| Crystal | Space group | System | Theory | Ionization potential [eV] |
|---|---|---|---|---|
| (010) Cs1 S4 Si1 Y1 surface | P2_12_12_1 | from the bulk band edges | ML-r2SCAN+rVV10 | 6.13 |
| (211) As1 Ca4 Cu1 S3 surface | P2/c | from the bulk band edges | ML-HSE06 | 3.83 |
| (10-10) Ni2 O8 P2 Sr1 surface | R-3 | from the bulk band edges | ML-r2SCAN+U | 7.07 |
| (112) Gd2 I1 La1 O4 surface | P4/mmm | from the bulk band edges | ML-HSE06 | 5.53 |
| (110) Co1 Mg2 Mo1 O6 surface | Fm-3m | from the bulk band edges | ML-r2SCAN+U | 6.54 |
| (100) O4 Si1 Sn1 surface | I4_1md | from the bulk band edges | ML-r2SCAN | 8.01 |
| (001) Ag2 Be1 Gd2 Si1 Te7 surface | P4mm | from the bulk band edges | ML-HSE06 | 5.09 |
| CaMnP2O7 | P-1 | (010) surface, from the bulk band edges | ML-HSE06 | 7.51 |
| (33-1) Ag1 La1 Se2 surface | Cc | from the bulk band edges | ML-r2SCAN | 5.07 |
| (011) Hf2 N4 Sr1 Zn1 surface | Cmcm | from the bulk band edges | ML-HSE06 | 4.54 |
| (10-11) Cu3 In4 S1 Te7 Y1 surface | R3m | from the bulk band edges | ML-HSE06 | 5.21 |
| BaGa4SnAs4O14 | P1 | (010) surface, from the bulk band edges | ML-HSE06 | 6.50 |